Estimated by a model fitted to DFT

With estimated r2SCAN+rVV10, we obtain for the Cd(0001)–SiO2(110) (rutile type) interface (remark: this method failed a lab check: a work of adhesion's change between two substrates) an ideal work of separation of 0.55 J/m^2.
Calculations on the trigonal Ni2In3(01-11)/anti-Ruddlesden-Popper Na4OI2(001) interface with estimated r2SCAN+rVV10 (remark: this method failed a lab check: work of separation) yield an ideal work of separation of 0.29 J/m^2.
Calculations on the rhombohedral HgIn(11-20)/cubic AlAs(110) interface with estimated r2SCAN+rVV10 (remark: this method failed a lab check: work of separation) yield an ideal work of separation of 0.87 J/m^2.
With estimated r2SCAN+rVV10, we obtain for the orthorhombic PbCl2(100)/chalcopyrite CaGeN2(110) interface an ideal work of separation of 0.66 J/m^2.
With estimated r2SCAN+rVV10, we obtain for the orthorhombic PtSi(100)/orthorhombic HfSi(001) interface an ideal work of separation of 2.81 J/m^2.
Calculations on Cmcm NaAlF4(010) on Immm K2PtS2(001) with estimated r2SCAN+rVV10 yield an ideal work of separation of 0.36 J/m^2.
With estimated r2SCAN+rVV10, we obtain for Fm-3m Cu(111) on P-3m1 CaMg2Sb2(10-11) (remark: this method failed a lab check: work of separation) an ideal work of separation of 1.35 J/m^2.
Calculations on the tetragonal Zr3Te(101)/bct Pa(110) interface with estimated r2SCAN+rVV10 yield an ideal work of separation of 2.85 J/m^2.
Calculations on I4/mmm In(101) on Pbcn W2C(010) with estimated r2SCAN+rVV10 yield an ideal work of separation of 2.69 J/m^2.
Calculations on the NaCl-type PaAs(100)/orthorhombic ScGe(001) interface with estimated r2SCAN+rVV10 yield an ideal work of separation of 1.46 J/m^2.
Calculations on the hexagonal NbSi2(10-10)/perovskite Ti3AlN(110) interface with estimated r2SCAN+rVV10 yield an ideal work of separation of 4.36 J/m^2.
Calculations on Pm-3m Sc3InN(110) on P63/mmc NiAs(10-10) with estimated r2SCAN+rVV10 yield an ideal work of separation of 2.82 J/m^2.
With estimated r2SCAN+rVV10, we obtain for P63/mmc Ti2AlN(0001) on Pnma Nb2C(100) an ideal work of separation of 3.62 J/m^2.
Calculations on the hexagonal YCu5(10-10)/orthorhombic Ni3B(001) interface with estimated r2SCAN+rVV10 yield an ideal work of separation of 3.86 J/m^2.
Calculations on the hexagonal Ta3AlC2(0001)/hexagonal TaSi2(0001) interface with estimated r2SCAN+rVV10 yield an ideal work of separation of 5.16 J/m^2.
Calculations on the monoclinic NbTe2(10-1)/cubic ScPt3(100) interface with estimated r2SCAN+rVV10 yield an ideal work of separation of 1.59 J/m^2.
Calculations on NiAl(110) on GaPO4(01−12) (berlinite structure) with estimated r2SCAN+rVV10 (remark: this method failed a lab check: a work of adhesion's change between two substrates) yield an ideal work of separation of 0.97 J/m^2.
With estimated r2SCAN+rVV10, we obtain for Fm-3m Cu(111) on Ccce AuSn4(110) an ideal work of separation of 2.09 J/m^2.
Calculations on the hexagonal VP(10-10)/fcc Cu(100) interface with estimated r2SCAN+rVV10 yield an ideal work of separation of 2.64 J/m^2.
With estimated r2SCAN+rVV10, we obtain for the Zn(0001)–Ga-terminated 211 MAX-type Ti2GaC(0001) interface (remark: this method has passed no lab check, and failed one on pairs that react) an ideal work of separation of 1.72 J/m^2.
Calculations on the tetragonal Pb2ZrTiO6(110) [perovskite (100)]/orthorhombic Au2O3(110) interface with estimated r2SCAN+rVV10 yield an ideal work of separation of 1.91 J/m^2.
Calculations on the tetragonal AcOCl(001)/trirutile-type MgTa2O6(100) interface with estimated r2SCAN+rVV10 yield an ideal work of separation of 0.62 J/m^2.
With estimated r2SCAN+rVV10, we obtain for the rhombohedral NaInS2(10-14)/cubic Cu3NbSe4(110) interface an ideal work of separation of 0.66 J/m^2.
With estimated r2SCAN+rVV10, we obtain for the face-centered cubic Ag(111)/cubic BAs(110) interface (remark: this method failed a lab check: work of separation) an ideal work of separation of 1.28 J/m^2.